Estimates from a network trained on simulations for real and hypothetical materials (not simulated directly).

ML-DFT-r2SCAN run on orthorhombic SrCa2CrN4 (No. 61) finished: hole eff. mass = 4.8 m_0
ML-r2SCAN+rVV10 run on hexagonal La3AgSnTe7 (No. 173) finished: hole eff. mass = 0.71 m_0
ML-r2SCAN+U run on cobaltaustinite (CaCo(AsO4)(OH)) finished: hole eff. mass = 6.9 m_0
ML-r2SCAN+rVV10 run on AlCr2Ga2SbSe9 (Cc) finished: hole eff. mass = 3.13 m_0
ML-DFT-r2SCAN run on tetragonal BaSr2AlO4I (No. 140) finished: hole eff. mass = 1.75 m_0
ML-r2SCAN+U+rVV10 run on cubic Rb2NaCrBr6 (No. 225) finished: hole eff. mass = 1.84 m_0
ML-r2SCAN+U run on rhombohedral SrZn(BiS4)2 (No. 148) finished: hole eff. mass = 1.35 m_0
ML-DFT-r2SCAN run on Zn3B4C3O15 (F-43m) finished: hole eff. mass = 5.8 m_0
ML-DFT-r2SCAN run on Mg7HfN6 (Pbcn) finished: hole eff. mass = 2.99 m_0
ML-DFT-r2SCAN run on triclinic La5Gd3O12 (No. 1) finished: hole eff. mass = 7.0 m_0
ML-r2SCAN+rVV10 run on rhombohedral Ra8P3NI4 (No. 166) finished: hole eff. mass = 5.8 m_0
ML-r2SCAN+rVV10 run on trigonal KNaSnBr6 (No. 149) finished: hole eff. mass = 8.2 m_0
ML-r2SCAN+rVV10 run on hexagonal K4Na2SbP (No. 187) finished: hole eff. mass = 2.55 m_0
ML-DFT-r2SCAN run on rhombohedral NaLu2F7 (No. 166) finished: hole eff. mass = 6.3 m_0
ML-DFT-r2SCAN run on rhombohedral K2Cu(GeO3)2 (No. 166) finished: hole eff. mass = 6.1 m_0
ML-HSE06 with spin-orbit coupling where it matters, averaged at 300 K, over all directions run on trigonal Hf2TiS6 (No. 164) finished: HSE06 mean hole effective mass m_h* = 0.53 m_0